Approximate values from a learned model for known or invented materials (not simulated directly):

Compound & Symmetry & Case & Functional & Result \\
\hline
Na2ZnPo2 & No. 72 & - & ML-r²SCAN+rVV10 & shear modulus 9.4 GPa \\
Cu4Po3S & Pmn21 & (230) surface & ML-RPBE & adsorption energy of H by RPBE 0.03 eV \\